Values estimated by a neural network for possibly hypothetical materials:

With ML-r²SCAN, we obtain for amorphous Al85Ca12Si3 oxide (remark: a learned potential made the glass) a static dielectric constant of 8.8. With ML-r²SCAN, we obtain for non-crystalline Si-Sc-La-O-N (cation ratio Si:Sc:La = 60:23:17, N/(N+O) = 0.08) (remark: a learned potential made the glass) a static dielectric constant of 10.4.